- MgS₁₋ₓSeₓ (x = 0.625)/AlAs₁₋ₓSbₓ (x = 0.875) heterojunction, (001) orientation, at the in-plane lattice constant of InP: ML-HSE06 + spin-orbit coupling (remark: this method failed a lab check) conduction-band offset (AlAs₀.₁₂₅Sb₀.₈₇₅ minus MgS₀.₃₇₅Se₀.₆₂₅) 0.08 eV
- GaAs0.875P0.125/AlAs0.5P0.5 on AlAs0.125P0.875(001): ML-HSE06 + spin-orbit coupling (remark: this method failed a lab check) conduction-band offset (AlAs₀.₅P₀.₅ minus GaAs₀.₈₇₅P₀.₁₂₅) -0.49 eV